ML-r2SCAN+rVV10 with HSE06 band edges predicts that PbTi3O7(001) with a SrSe(100) overlayer has a valence offset (film less substrate) of 1.45 eV. ML-r2SCAN+rVV10 with HSE06 band edges gives InP(100) with a SrTiO3(100) overlayer, coincidence cell 2 a valence offset (film less substrate) of -1.99 eV. ML-r2SCAN+rVV10 with HSE06 band edges predicts that monoclinic BiVO4(010) with a HfSiO4(110) overlayer has a valence offset (film less substrate) of -1.01 eV. ML-r2SCAN+rVV10 with HSE06 band edges gives SrF2(110) with a NaBr(100) overlayer a valence offset (film less substrate) of 3.06 eV. ML-r2SCAN+rVV10 with HSE06 band edges gives hexagonal GaN(0001)A with a MgCl2(0001) overlayer, coincidence cell 2 a valence offset (film less substrate) of -1.29 eV. ML-r2SCAN+rVV10 with HSE06 band edges predicts that Fm-3m BaO(100) on Pnma GdAlO3(110) (remark: 4f levels left out) has a valence offset (film less substrate) of 1.69 eV. ML-r2SCAN+rVV10 with HSE06 band edges predicts that CuInSe2(101) with a SbI3(01-12) overlayer has a valence offset (film less substrate) of -0.90 eV. ML-r2SCAN+rVV10 with HSE06 band edges predicts that Pnma LaLuO3(100) on R-3m CuAlO2(01-12) has a valence offset (film less substrate) of -1.61 eV. ML-r2SCAN+rVV10 with HSE06 band edges predicts that Fd-3m C(100) on R-3c Al2O3(0001) has a valence offset (film less substrate) of 1.60 eV. ML-r2SCAN+rVV10 with HSE06 band edges gives SiC(110) (F-43m) with a TiS3(001) overlayer a valence offset (film less substrate) of 0.92 eV. ML-r2SCAN+rVV10 with HSE06 band edges predicts that MoO3(100) with a KHoS2(0001) overlayer (remark: 4f levels left out) has a valence offset (film less substrate) of 2.74 eV. ML-r2SCAN+rVV10 with HSE06 band edges predicts that NaYS2(0001) with a CaO(100) overlayer, coincidence cell 2 has a valence offset (film less substrate) of -0.49 eV. ML-r2SCAN+rVV10 with HSE06 band edges predicts that PbClF(001) with an AlInP2(100) [zincblende (110)] overlayer has a valence offset (film less substrate) of 2.53 eV. ML-r2SCAN+rVV10 with HSE06 band edges predicts that SrGd2O4(100) with a NiF2(100) overlayer, coincidence cell 2 (remark: 4f levels left out) has a valence offset (film less substrate) of -2.30 eV. ML-r2SCAN+rVV10 with HSE06 band edges predicts that Zn2SnO4(001) [spinel (100)] with a CsCl(110) overlayer has a valence offset (film less substrate) of -1.08 eV. ML-r2SCAN+rVV10 with HSE06 band edges predicts that BaTe(100) with a Cs2TeBr6(100) overlayer has a valence offset (film less substrate) of -1.55 eV. ML-r2SCAN+rVV10 with HSE06 band edges predicts that Ba2TiO4(001) with a MgIn2S4(100) overlayer has a valence offset (film less substrate) of 0.23 eV. ML-r2SCAN+rVV10 with HSE06 band edges gives Ba2ZnN2(001) with a LiCl(100) overlayer a valence offset (film less substrate) of -3.82 eV. ML-r2SCAN+rVV10 with HSE06 band edges predicts that WSe2(0001) with a ZrS2(0001) overlayer has a valence offset (film less substrate) of -1.37 eV. ML-r2SCAN+rVV10 with HSE06 band edges gives Ca3SnO(100) with a ZnFe2O4(100) overlayer a valence offset (film less substrate) of -2.62 eV. ML-r2SCAN+rVV10 with HSE06 band edges predicts that CuInSe2(101) with a hexagonal BN(0001) overlayer, coincidence cell 2 has a valence offset (film less substrate) of -1.15 eV. ML-r2SCAN+rVV10 with HSE06 band edges gives SnSb2Te4(0001) with a ZnGeAs2(100) overlayer, coincidence cell 2 a valence offset (film less substrate) of 0.17 eV. ML-r2SCAN+rVV10 with HSE06 band edges predicts that P4/nmm BiOI(001) on I-4 ZnIn2Se4(100) has a valence offset (film less substrate) of -0.11 eV. ML-r2SCAN+rVV10 with HSE06 band edges gives GeAsSe(001) with a K2PtS2(013) overlayer a valence offset (film less substrate) of 1.02 eV. ML-r2SCAN+rVV10 with HSE06 band edges gives Pnma BaSi2O5(100) on Pm-3m BaZrO3(100), fit 3 a valence offset (film less substrate) of -1.48 eV. ML-r2SCAN+rVV10 with HSE06 band edges gives KBr(110) with a PbTe(110) overlayer a valence offset (film less substrate) of 2.64 eV. ML-r2SCAN+rVV10 with HSE06 band edges predicts that I4/mmm Ba2ZrS4(001) on Pm-3m BaSnO3(100) has a valence offset (film less substrate) of 1.55 eV. ML-r2SCAN+rVV10 with HSE06 band edges gives SrN2O6(110) with an ε-GaSe(0001) overlayer a valence offset (film less substrate) of 3.96 eV. ML-r2SCAN+rVV10 with HSE06 band edges predicts that Fm-3m K2S(110) on P-3m1 ZrS2(0001) has a valence offset (film less substrate) of 0.76 eV. ML-r2SCAN+rVV10 with HSE06 band edges gives CaTiO3(001) with a La2Hf2O7(110) overlayer a valence offset (film less substrate) of 0.32 eV. ML-r2SCAN+rVV10 with HSE06 band edges gives cubic C(111) with a PtAs2(110) overlayer, coincidence cell 2 a valence offset (film less substrate) of 0.67 eV. ML-r2SCAN+rVV10 with HSE06 band edges predicts that SiGe(110) with a LiCl(100) overlayer has a valence offset (film less substrate) of -3.40 eV.